# Machine-learning estimates for known or invented materials

ML-r2SCAN gives triclinic Ag3Rb3ClO2F (space group P1, no. 1) an estimated E_g^dir of 1.89 eV.

ML-r2SCAN gives Ba6Zr2Ni16Sb12Ir3Rh (space group P-4m2) a d ln μ/d ln V of the magnetic moment μ of 4.18.

ML-r2SCAN gives LuScNi2Al4 (space group Amm2) a luminous transmittance T_lum for a 10 nm thin film of 24.3 %.

ML-r²SCAN+rVV10 predicts that orthorhombic SnHgAg2O4 (space group Pmn21, no. 31) has an ε_2 at 3 eV excluding the intraband (Drude) term of 2.37.

ML-r²SCAN+rVV10 shifted to the HSE06 gap gives trigonal TcCsTlCl6 (space group P-31c, no. 163) a static index of refraction (electronic only) of 1.85.

ML-r2SCAN predicts that monoclinic Rh3V2O8 (space group C2/m, no. 12) has a v_t of 3.32 km/s.

ML-r²SCAN shifted to the HSE06 gap predicts that monoclinic Mo4Sc6Sr2O23 (space group Cm, no. 8) has an ideal solar conversion efficiency of a 0.5 micron thick PV cell without phonon-assisted absorption of 0.1 %.

ML-r²SCAN+U gives triclinic NiSrTeO6 (space group P-1, no. 2) an E-modulus of 136 GPa.

ML-r²SCAN+rVV10 predicts that monoclinic Sn3Ga3RbCs2S12 (space group P2/c, no. 13) has a V/N of 28.0 A^3/atom.

ML-r2SCAN predicts that trigonal Co2ScLaGe2 (space group P-3m1, no. 164) has a luminous transmittance T_lum for a 10 nm thin film of 30.2 %.

ML-r2SCAN gives orthorhombic AuIr4Y2Si3 (space group Immm, no. 71) a 633 nm reflectance of 53.0 %.

ML-HSE06 predicts that rhombohedral PaInO4 (space group R-3m, no. 166) has an estimated E_g^dir of 4.61 eV.

ML-r2SCAN predicts that rhombohedral Cr3GaCa2Se8 (space group R-3m, no. 166) has an estimated slope of the minimum direct gap vs. ln(V/V_0) of -0.92 eV.

ML-r²SCAN+rVV10 gives the HoAs(100)/WSi2(001) interface a ΔΦ (HoAs relative to WSi2) of -0.53 eV.

ML-r²SCAN shifted to the HSE06 gap gives monoclinic NpTl3F7 (space group Cm, no. 8) a direct absorption onset at α = 1 μm⁻¹ of 4.43 eV.

ML-r2SCAN gives monoclinic Pt3RhGe4 (space group Pm, no. 6) a luminous transmittance T_lum for a 10 nm thin film of 21.1 %.

ML-r2SCAN gives cubic OsMoNb2 (space group F-43m, no. 216) a figure of merit ρ_0λ of 15.5 ×10⁻¹⁶ Ω m².

ML-r²SCAN+U predicts that orthorhombic GaCaScO4 (space group Imma, no. 74) (at a temperature of 300 K) has an anharmonic phonon line width in % of frequency (heat-capacity-weighted average) of 1.72.

ML-r2SCAN predicts that Cu2In (space group Fd-3m) has an ε_2 at 3 eV excluding the intraband (Drude) term of 10.2.

ML-r²SCAN shifted to the HSE06 gap predicts that hexagonal FeMnSc3S7 (space group P63, no. 173) has a direct absorption onset at α = 1 μm⁻¹ of 1.81 eV.

ML-r2SCAN gives orthorhombic Al6Rh5 (space group Immm, no. 71) a 550 nm reflectance of 52.1 %.

ML-r2SCAN predicts that W2VMn5B2 (space group P4/mbm) has a max. atomic-sphere spin moment m_s of 1.73 μ_B.

ML-r2SCAN gives orthorhombic Ba2As2O7 (barium pyroarsenate) (space group Cmcm, no. 63) (at a temperature of 300 K) a median phonon lifetime (heat-carrying modes) of 3.44 ps.

ML-r2SCAN gives tetragonal Au2Y2Si (space group P42/mnm, no. 136) a ħω_p (intraband, unscreened) of 3.08 eV.

ML-r²SCAN+U predicts that cubic FeBa2AsO6 (space group Fm-3m, no. 225) has a vibrational Helmholtz free energy at 298 K of 28 meV/atom.

ML-r²SCAN+rVV10 predicts that FeTa2Se6 (space group Cm) has a largest phonon band gap of 12 cm-1.

ML-HSE06 predicts that NaCl-type sodium hydride has an electronic part of the polarisability (α_el) of 2.63 Å³ per formula unit.

ML-HSE06 predicts that tetragonal Ga2PtSiS6 (space group P42/m, no. 84) has an estimated E_g^dir (with SOC) of 2.74 eV.

ML-r²SCAN shifted to the HSE06 gap gives rhombohedral MgBaF6 (space group R-3m, no. 166) a n(E ⊥ c) at 589 nm of 1.88.

ML-r²SCAN+rVV10 and r²SCAN predicts that tetragonal Be4SiAs2Se3 (space group I-4m2, no. 119) has an elastic stiffness constant C11 of 180 GPa.

ML-r2SCAN gives monoclinic Cr5O2 (space group C2/c, no. 15) an elastic stiffness constant C13 of 64 GPa.

ML-r2SCAN gives hexagonal Sn2CrTi6 (space group P-62m, no. 189) a v_F,rms of 1.65 ×10⁵ m/s.